Surrogate-model predictions

## zinc-blende AlAs (space group F-43m), nearest-neighbour pair of one Si atom in place of a host Al atom and the I-on-As substitution
estimated HSE06 results
remark: shallow levels aren't counted
CBM-referenced depth of ε(+3/+1): 0.89 eV

## cuprite Cu2O, Co interstitial, q = +2
ML-predicted r2SCAN results
energy barrier for diffusion (excluding formation): 0.52 eV

## β-Ga2O3, Mo-on-Ga substitution and substitutional Be on the Ga site on neighbouring sites
ML-predicted HSE06 results
remark: shallow levels aren't counted
transition level for 0/-1 relative to the VBM: 3.6 eV

## 2H-WS2 (space group P63/mmc), single Li atom replacing W and the In-on-W substitution on neighbouring sites
surrogate HSE06 results
E_B (neutral): 0.89 eV

## YF3 (space group Pnma), interstitial Ge in the +4 charge state, orthorhombic
surrogate r2SCAN results
migration barrier: 1.92 eV

## α-quartz SiO2 (space group P3221), Sb-on-Si substitution in the first coordination shell of the O_i defect
ML-HSE06 results
neutral-state association energy: 2.86 eV

## rutile TiO2, Hf on Ti's site next to interstitial C
ML-estimated HSE06 results
association energy for Hf_Ti(0) + C_i(-1) → Hf_Ti–C_i(-1): 0.08 eV

## HfZrO4, 0 state of Fe interstitial, ordered ferroelectric
ML-predicted HSE06 results
energy barrier for diffusion (excluding formation): 1.5 eV

## wurtzite AlN, Fe on Al's site next to Zn on Al's site
ML-predicted HSE06 results
remark: shallow levels aren't counted
transition level above valence band (0/-1): 1.15 eV

## diamond cubic Si, Ag_Si-Ga_Si pair
ML-HSE06 results
pair binding energy (Ag_Si(+1) + Ga_Si(-1) + h⁺ → Ag_Si–Ga_Si(+1)): 1.28 eV

## C (space group Fd-3m), Ni interstitial as a nearest neighbour of Au occupying one C site
ML-HSE06 results
binding energy (attraction positive) for Au_C(0) + Ni_i(+1) → Au_C–Ni_i(+1): 2.82 eV

## rutile SnO2 (space group P42/mnm), In in place of one Sn atom next to a Co_i interstitial
ML-predicted HSE06 results
remark: shallow levels aren't counted
location of ε(+2/+1) above the valence band edge: 0.84 eV

## monoclinic HfO2, single Sn atom replacing Hf in the first coordination shell of the C_Hf substitutional defect
ML-HSE06 results
binding energy (attraction positive) for C_Hf(0) + Sn_Hf(0) → C_Hf–Sn_Hf(0): 0.41 eV

## 3C-silicon carbide, pair made of an interstitial vanadium atom and the Si vacancy
estimated HSE06 results
pair binding energy ((V_Si–vanadium_i)[-] formed from V_Si[-] + vanadium_i[0], positive means attraction): 4.22 eV

## α-Al2O3, H_i defect as a nearest neighbour of Cu occupying one Al site
ML-estimated HSE06 results
remark: shallow levels aren't counted
energy of the -1/-3 transition above the valence band top: 6.63 eV

## beta-Si3N4 (space group P63/m), Zr on Si's site next to interstitial O
ML-estimated HSE06 results
binding energy (positive if they attract) (between neutral defects): 0.95 eV

## Si2N2O (space group Cmc21), nearest-neighbour pair of the Mo-on-Si substitution and the C_O substitutional defect
ML-HSE06 results
complex binding energy, C_O(0) + Mo_Si(+1) → C_O–Mo_Si(+1): 1.89 eV

## monoclinic ZrO2, one Mn atom in an interstitial position directly beside La substituting for Zr
estimated HSE06 results
neutral binding energy: 3.23 eV

## wurtzite GaN (space group P63mc), vacancy on the N sublattice next to an extra Ga atom between lattice sites
ML-HSE06 results
binding energy in the neutral charge state: 3.39 eV

## garnet Y3Al5O12, interstitial Se, q = -2
ML-estimated r2SCAN results
long-range migration barrier: 0.91 eV

## fluorite CaF2, interstitial Pd atom [+2]
estimated r2SCAN results
long-range migration barrier: 2.06 eV

## GaSb (space group F-43m), substitutional Sr on the Ga sublattice diffusing with a Ga vacancy in the -4 charge state, zinc-blende
ML-estimated r2SCAN results
migration barrier: 2.37 eV

## wurtzite BeO (space group P63mc), substitutional nitrogen on the oxygen sublattice next to a P_Be substitution
ML-estimated HSE06 results
remark: shallow levels aren't counted
transition level above valence band (+2/0): 4.4 eV

## zinc-blende GaAs, Al on Ga's site next to Ca on Ga's site
estimated HSE06 results
binding energy with the Fermi level at the valence band's top: 0.01 eV

## zinc-blende InP (space group F-43m), B on In's site next to S on P's site
ML-estimated HSE06 results
complex binding energy for total charge +1: -0.06 eV

## ZnS (space group F-43m), Cu_Zn-V_Zn pair [-3], zinc-blende
estimated r2SCAN results
long-range migration barrier: 1.35 eV

## 2H-MoS2, S monovacancy paired with Be on the Mo sublattice at nearest-neighbour distance
estimated HSE06 results
remark: shallow levels aren't counted
depth of the -2/-3 level below the CBM: 0.11 eV

## InGaZnO4 (space group P2/m), F at an interstitial site adjacent to Se substituting for O, an ordered alloy
ML-HSE06 results
binding energy of the pair in charge state -1: 0.36 eV

## wurtzite ZnO, Y on Zn's site next to interstitial H
estimated HSE06 results
defect-pair binding energy for Y_Zn(+1) + H_i(+1) + 2 e⁻ → Y_Zn–H_i(0): -0.24 eV

## hafnon, HfSiO4, V_O-Fe_i complex
ML-predicted HSE06 results
remark: shallow levels aren't counted
transition level above valence band (+3/+2): 2.23 eV

## zinc-blende ZnTe, indium at a zinc site next to a Te_i interstitial
surrogate HSE06 results
E_B (neutral): 0.18 eV

## GaP, +3 state of N substituting P and migrating via a P vacancy, zinc-blende
ML-predicted r2SCAN results
diffusion barrier: 2.3 eV